Machine-learning estimates, not calculations

formula & functional & remark & work of separation [J/m²] \\
\hline
Pt(001)/W-ended WC(0001) interface & ML-predicted r²SCAN+rVV10 & this method has passed no lab check, and failed one on pairs that react & 6.02 \\
Fd-3m LaPt2(111) on Fm-3m Ni(111) & ML-predicted r²SCAN+rVV10 & - & 3.42 \\
body-centered cubic W(111) on a hexagonal SrPd$_5$(10-10) substrate & ML-predicted r²SCAN+rVV10 & - & 4.87 \\
body-centered cubic Na(110) on an orthorhombic PtGe$_2$(101) substrate & ML-predicted r²SCAN+rVV10 & - & 1.42 \\
cubic LaSn$_3$(110) on a face-centered cubic Pb(111) substrate & ML-predicted r²SCAN+rVV10 & - & 1.06 \\
hexagonal Zr$_5$Ge$_3$(0001) on a cubic YSe(100) substrate & ML-predicted r²SCAN+rVV10 & - & 1.71 \\
cubic InSb(100) on a cubic MgSe$_2$(100) substrate & ML-predicted r²SCAN+rVV10 & - & 0.64 \\
MgCu2-type YPt$_2$(110) on a cubic CoGa(110) substrate & ML-predicted r²SCAN+rVV10 & - & 3.1 \\
A15 Nb$_3$Au(100) on a tetragonal Ca$_4$As$_2$O(001) substrate & ML-predicted r²SCAN+rVV10 & this method failed a lab check: work of separation & 1.56 \\
rhombohedral Tl$_2$O(0001) on a trigonal MgI$_2$(0001) substrate & ML-predicted r²SCAN+rVV10 & - & 0.22 \\
rhombohedral RbLuSe$_2$(11-20) on an orthorhombic LaAsTe(101) substrate & ML-predicted r²SCAN+rVV10 & - & 0.58 \\
oP$_{10}$-CrB$_4$(001) on a face-centered cubic Pd(111) substrate & ML-predicted r²SCAN+rVV10 & - & 4.49 \\
Ta(110)/W$_5$Si$_3$(101) interface & ML-predicted r²SCAN+rVV10 & this method has passed no lab check, and failed one on pairs that react & 4.75 \\
P-3m1 Ag2F(10-10) on Pnma SrHfO3(010) & ML-predicted r²SCAN+rVV10 & this method failed a lab check: work of separation & 1.71 \\
P63/mmc Tm(0001) on Fm-3m AcH2(111) & ML-predicted r²SCAN+rVV10 & - & 1.76 \\
R-3c IrF3(01-12) on Pnma SrCaSi(001) & ML-predicted r²SCAN+rVV10 & - & 2.9 \\
fcc Cu(111) on a cubic PbTe(100) substrate & ML-predicted r²SCAN+rVV10 & this method failed a lab check: work of separation & 1.35 \\
Pm-3m FeRh(110) on Im-3m W(110) & ML-predicted r²SCAN+rVV10 & - & 4.76 \\
CuZn(110)/LaPO$_4$(010) interface & ML-predicted r²SCAN+rVV10 & this method failed a lab check: a work of adhesion's change between two substrates & 0.51 \\
cubic LaN(100) on a tetragonal BaTe$_3$(001) substrate & ML-predicted r²SCAN+rVV10 & - & 0.77 \\
Pm-3m LaPd3(110) on I-42m Cu2ZnSiTe4(103) & ML-predicted r²SCAN+rVV10 & this method failed a lab check: work of separation & 1.93 \\
hexagonal Tb(10-10) on a tetragonal Pt$_2$Si(101) substrate & ML-predicted r²SCAN+rVV10 & - & 3.8 \\
inverse perovskite Ti$_3$InN(100) on a tetragonal MnO$_2$(110) substrate & ML-predicted r²SCAN+rVV10 & this method failed a lab check: work of separation & 4.02 \\
B35 CoSn(10-10) on a body-centered cubic Mo(110) substrate & ML-predicted r²SCAN+rVV10 & - & 4.06 \\